Wherever a method is named below, the value is a machine-learned estimate of what it would give, not a calculation or measurement. Some random noise has been added.

ML-estimated r2SCAN+rVV10 predicts the relaxed work of separation for a layer of NiAl(110) on a substrate of VSi2(11-21) (C40 structure) with Si impurities at 8.6e14 cm⁻² sandwiched between them (remark: this method has passed no lab check, and failed one on pairs that react) to be 2.3 J/m2.
In the case of the 1NN complex of Ni occupying one Zn site with Bi substituting for Zn in wurtzite ZnO (remark: all defects neutral), the pairwise binding energy from ML-estimated HSE06 is 1.4 eV.
System: the Cr3Si/Si(110) heterointerface hosting the Cr_i defect (remark: an idealized interface); functional: ML-estimated r2SCAN; best-site segregation energy: -2.4 eV.
The binding energy obtained with ML-estimated HSE06 for a defect pair in Si with Sr occupying one Si site next to a single Ag atom replacing Si (remark: all defects neutral) is 2.0 eV.
The ML-estimated HSE06 number for the neutral complex binding energy of a pair of adjacent defects in ZnTe comprising the Sr_Zn substitutional defect and an extra Pd atom between lattice sites is 1.0 eV.
The relaxed separation energy per unit area obtained with ML-estimated r2SCAN for the TiN(001)/Hf-ended orthorhombic perovskite-type SrHfO3(101) boundary decorated with H at an areal density of 4.5 nm^-2 (remark: not checked against measurements) is 1.2 J/m2.
Evaluating the impurity-modified work of separation for the Rh(111)/YF3(010) (β-YF3 structure) stack with a sheet density of 1.3e15 Mn atoms per cm² between the layers (remark: not checked against measurements) with ML-estimated r2SCAN gives about 0.7 J/m².
For the interface between Pd(001) and ZnO(10-10) (wurtzite structure) containing O impurities at 4.8e14 cm⁻² (remark: not checked against measurements), the relaxed separation work expected from ML-estimated r2SCAN is 0.9 J/m².
